FrRbS(01-15) surface (R-3m) / an ML model of the study of adsorption in HSE06 (starting from r2SCAN+rVV10's structures) / energy of oxygen adsorption with the Heyd–Scuseria–Ernzerhof (HSE06) functional 1.45 eV
HfPd5Si (P4/mmm), (001) surface / ML-BEEF-vdW, on RPBE's structures / BEEF-vdW hydrogen adsorption energy E_ads -0.26 eV
C26H16N8O2(001) surface (P-1) / an ML model of the study of adsorption in HSE06 (starting from r2SCAN's structures) / E_ads of CO (HSE06) -0.06 eV
CaPtGa3(001) surface (I4mm) / ML-RPBE / energy of oxygen adsorption with the revised Perdew–Burke–Ernzerhof (RPBE) functional -0.96 eV
ScPt2Ga(130) surface (Cmcm) / ML-r2SCAN / hydrogen adsorption energy calculated with the r²SCAN functional -0.56 eV
CaLa5Au6(001) surface (Immm) / ML-r2SCAN / hydrogen adsorption energy calculated with the r²SCAN functional -0.51 eV
Si2ThO6(311) surface (Pbcn) / ML-r2SCAN / hydrogen adsorption energy calculated with the r²SCAN functional 0.73 eV
Gd3Cu4Ge4 (Immm), (011) surface / ML-RPBE / energy of hydrogen adsorption with the revised Perdew–Burke–Ernzerhof (RPBE) functional -0.21 eV
Ti3Bi2Se2(110) surface (I213) / ML-r2SCAN / oxygen adsorption energy calculated with the r²SCAN functional -2.22 eV
Pt8Si2P(40-1) surface (C2/m) / ML-RPBE / energy of nitrogen adsorption with the revised Perdew–Burke–Ernzerhof (RPBE) functional 0.50 eV
Ru3Ge(110) surface (P42/n) / an ML model of the study of adsorption in HSE06 (starting from r2SCAN's structures) / E_ads of CO (HSE06) -1.87 eV
Ti3Pd2ZnBN2(0001) surface (P3m1) / ML-RPBE / energy of nitrogen adsorption with the revised Perdew–Burke–Ernzerhof (RPBE) functional 1.39 eV
Sc2PS(0001) surface (P63/mmc) / an ML model of the study of adsorption in HSE06+D4 (starting from r2SCAN's structures) / C* adsorption energy ΔE_ads (hybrid DFT, HSE06+D4) 2.69 eV
La4Ni2Rh (Fdd2), (011) surface / an ML model of the study of adsorption in HSE06 (starting from r2SCAN+rVV10's structures) / energy of sulfur adsorption with the Heyd–Scuseria–Ernzerhof (HSE06) functional -3.44 eV
Mg2RhP6(041) surface (Pbam) / ML-RPBE / energy of oxygen adsorption with the revised Perdew–Burke–Ernzerhof (RPBE) functional -0.46 eV
Ti3Ir2Fe(001) surface (P4/mmm) / an ML model of the study of adsorption in HSE06+D4 (starting from r2SCAN+rVV10's structures) / S* adsorption energy ΔE_ads (hybrid DFT, HSE06+D4) -3.55 eV